Neither calculated nor measured, every value below is a machine-learned model's estimate of what the named method would find. Some random noise has been added.

We consider an extra Cl atom between lattice sites next to the S_O substitutional defect in Sc2O3, for which the ML-predicted HSE06 complex binding energy (sum of the two neutral formation energies minus that of the neutral pair) is 0.42 eV.
The table lists the ML-predicted HSE06 neutral-pair binding energy for a single Y atom replacing C with an extra Fe atom between lattice sites as its nearest neighbour in C as 6.8 eV.
Using ML-predicted HSE06, we find that the defect binding energy (pair and separate parts all uncharged, positive means bound) for the O vacancy immediately neighbouring the Pd_i defect in SrTiO3 (I4/mcm) is 2.04 eV.
The ML-predicted HSE06 number for the binding energy (energy released when two neutral defects form a neutral pair) of a single W interstitial as a nearest neighbour of F on the Sb sublattice in zinc-blende GaSb is 2.0 eV.
If you need the defect-defect binding energy for a single Ti interstitial immediately neighbouring one Au atom in place of a host Ga atom in InGaAs2 (P-4m2) (remark: all defects neutral), ML-predicted HSE06 gives 1.8 eV.
Here the defect-pair binding energy for a vacancy on the Si sublattice and the Na-on-Si substitution in adjacent positions in the hafnon, HfSiO4 lattice (remark: all defects neutral) is given by ML-predicted HSE06 as 1.0 eV.
For the binding energy (drop in energy from two distant neutral defects to one neutral pair) of the nearest-neighbour pair of the Au adatom and Zn on the W sublattice in monolayer WS2, ML-predicted HSE06 yields 1.5 eV.
For the neutral-pair binding energy of F at an interstitial site and a single F interstitial in adjacent positions in the GeO2 (P42/mnm) lattice, ML-predicted HSE06 yields 1.8 eV.
Our ML-predicted HSE06 estimate of the defect-defect binding energy for H at an interstitial site in the first coordination shell of the F-on-O substitution in crystalline InGaZnO4, with Ga and Zn ordered in rows (remark: all defects neutral) is 0.3 eV.
Property: binding energy (energy released when two neutral defects form a neutral pair); system: monolayer MoSe2 with Pd substituting for Mo sitting right next to P at a site normally held by Se; ML-predicted HSE06 value: about 1.0 eV.
For an extra C atom between lattice sites immediately neighbouring one Ge atom in place of a host W atom in bulk 2H-WSe2, the association energy (energy released on pairing, with all species neutral) at the ML-predicted HSE06 level of theory is about 1.35 eV.
When a vacant P site adjacent to Ni at an interstitial site in GaP is treated with ML-predicted HSE06, the pair binding energy (neutral charge states, negative if unbound) is 2.3 eV.
Using ML-predicted HSE06, we find that the pair stabilization energy (energy saved by combining two neutral defects into a neutral complex) for the first-neighbour pair formed by S occupying one Se site and Sn on the W sublattice in monolayer WSe2 is 0.6 eV.
Checked the ML-predicted HSE06 neutral-state binding energy for the first-neighbour pair formed by a vacancy left by a missing In atom and La occupying one In site in zinc-blende InP and got 0.8 eV.
Evaluating the neutral-state binding energy for a pair of adjacent defects in quartz-type GeO2 comprising the O vacancy and a single Hf atom replacing Ge with ML-predicted HSE06 gives -0.36 eV.
At the ML-predicted HSE06 level, the neutral complex binding energy for an interstitial B atom and a single Ag atom replacing Hf in adjacent positions in the HfSiO4 lattice is 7.5 eV.
